These calculated values have been blurred a little, so none is exact.

Density functional theory with approximate HSE puts the metastable trap depth Ec − Et (+4/+3) for a C–Mg defect pair (CO–MgHf) in hafnium zirconate (Pc, an ordered alloy) (remark: the host may rearrange around C_O–Mg_Hf(+4); C_O–Mg_Hf(+4) may not be converged) at 1.9 eV.
According to approximate HSE, the metastable trap depth Ec − Et (+1/0) for a N–vacancy defect pair (NP–VP) in indium monophosphide equals about 0.08 eV.
Approximate HSE puts the metastable trap depth Ec − Et (+2/+1) for a Si–vacancy defect pair (SiGa–VO) in beta-gallium sesquioxide (C2/m) at 2.02 eV.
Within the approximate HSE approximation, the metastable trap depth Ec − Et (-1/-2) for a S–Si defect pair (SO–SiHf) in monoclinic hafnium(IV) oxide (remark: some electrons of S_O–Si_Hf(-2) may be the host's own; a level of S_O–Si_Hf may be missing) takes the value 0.16 eV.
Within approximate HSE, the metastable trap depth Ec − Et (-1/-2) for a vacancy–H defect pair (V_Zr–H_i) in zircon (ZrSiO4) comes to about 4.3 eV.
Next is an Al–Sn defect pair (AlHf–SnHf) in baddeleyite-type hafnium(IV) oxide, where approximate HSE puts the metastable trap depth Ec − Et (-2/-3) at about 1.8 eV.
For the metastable trap depth Ec − Et (+1/0) of substitutional N on the O site (NO) in cubic diindium trioxide, approximate HSE yields 0.6 eV.
If approximate HSE is used for a F–vacancy defect pair (FO–VGe) in α-quartz germanium(IV) oxide (remark: F_O–v_Ge can rearrange into a lower defect), the resulting metastable trap depth Ec − Et (-1/-2) is 0.25 eV.
The metastable trap depth Ec − Et (0/-1) obtained with approximate HSE for Al on Zr's site next to Sc on Zr's site in monoclinic ZrO2 (P21/c) (remark: the host may rearrange around Al_Zr–Sc_Zr(0)) is 3.1 eV.
Within the approximate HSE approximation, the metastable trap depth Ec − Et (-1/-2) for C on O's site next to interstitial F in monoclinic ZrO2 (P21/c) (remark: C_O–F_i(-1) can rearrange into a lower defect; the host may rearrange around C_O–F_i(-1); C_O–F_i can rearrange into a lower defect) takes the value about 0.61 eV.
